| formula | symmetry | method | estimated volume deformation potential of the band gap aV [eV] |
|---|---|---|---|
| Sr2CaRaS4 | P2/m | ML-r²SCAN+rVV10 | 2.23 |
| magnesium molybdenum oxide Mg2MoO5 | C2/m | ML-DFT-r2SCAN | 2.52 |
| Ba2Sb2O7 | Fd-3m | ML-DFT-r2SCAN | -7.96 |
| Gd2GeTaN5 | Cmc21 | ML-DFT-r2SCAN | 1.23 |
| Sr5Al3O12F | P21 | ML-r²SCAN+U | -2.97 |
| BaCaAg2As2 | P-3m1 | ML-r²SCAN+rVV10 | -2.75 |
| ruthenium sulfide RuS2 | P42/nmc | ML-DFT-r2SCAN | 0.64 |
| IrSi3P3 | P1 | ML-DFT-r2SCAN | -0.87 |
| Na2NiO2 | Immm | ML-r²SCAN+U | -1.22 |
| Li18BSe6N3 | P-6m2 | ML-DFT-r2SCAN | -1.54 |
| CsMnF3 | Pnma | ML-DFT-r2SCAN | -2.12 |
| yttrium antimonide YSb7 | P21/c | ML-DFT-r2SCAN | 2.03 |
| Ba6CaHf(BO3)6 | R-3 | ML-DFT-r2SCAN | -2.56 |
| KMn(CN)3 | P21/c | ML-DFT-r2SCAN | 2.93 |
| tantalum niobium thallium sulfide Ta5Nb5Tl2S16 | Cm | ML-DFT-r2SCAN | 0.62 |
| Sn2TeS3 | Pm | ML-r²SCAN+rVV10 | 0.99 |